Estimates for ideal, clean interfaces

## tetragonal TiAl (110)/orthorhombic BaMgF$_{4}$ (010) interface
surrogate r²SCAN+rVV10 results
remark: this method failed a lab check: work of separation
interfacial work of separation: 0.66 J/m2

## tetragonal NbPd$_{3}$ (112)/hcp Tl (10$\bar{1}$0) interface
surrogate r²SCAN+rVV10 results
interfacial work of separation: 1.96 J/m2

## Pnma SrRuO3(010) on P4mm BaTiO3(100)
surrogate r²SCAN+rVV10 results
remark: this method failed a lab check: work of separation
interfacial work of separation: 3.01 J/m2

## Fd-3m PrPt2(110) on Fm-3m YB12(110)
surrogate r²SCAN+rVV10 results
interfacial work of separation: 3.96 J/m2

## hexagonal Tm (0001)/α-Ti$_{2}$Se (010) interface
surrogate r²SCAN+rVV10 results
interfacial work of separation: 3.1 J/m2

## fcc Cu (110)/cation-ordered rock-salt Li$_{3}$NbO$_{4}$ (110) interface
surrogate r²SCAN+rVV10 results
remark: this method failed a lab check: work of separation
interfacial work of separation: 0.9 J/m2

## rock-salt ErAs (100)/cubic NbC (100) interface
surrogate r²SCAN+rVV10 results
interfacial work of separation: 1.19 J/m2

## Fdd2 Sr3As4(110) on Fm-3m PbS(100)
surrogate r²SCAN+rVV10 results
interfacial work of separation: 0.69 J/m2

## P42/mnm Ti2N(111) on Im-3m Li(110)
surrogate r²SCAN+rVV10 results
interfacial work of separation: 1.89 J/m2

## F-43m TiPtGe(110) on P4/nmm ThOSe(001)
surrogate r²SCAN+rVV10 results
interfacial work of separation: 1.09 J/m2

## cubic Ir (110)/trigonal Se (10$\bar{1}$0) interface
surrogate r²SCAN+rVV10 results
remark: this method failed a lab check: work of separation
interfacial work of separation: 2.86 J/m2

## rhombohedral RbHoS$_{2}$ (10$\bar{1}$4)/tetragonal ZnCN$_{2}$ (100) interface
surrogate r²SCAN+rVV10 results
interfacial work of separation: 0.6 J/m2